| formula | symmetry | case | functional | remark | result |
|---|---|---|---|---|---|
| Ba2NF | Fd-3m | P on N's site | ML-HSE06 | further charges may be stable | transition level below conduction band (+1/0) 1.19 eV |
| BiCs2HSr | P4/mmm | - | ML-r²SCAN shifted to the HSE06 gap+SOC | - | refractive index at 589 nm (along c) 3.08 |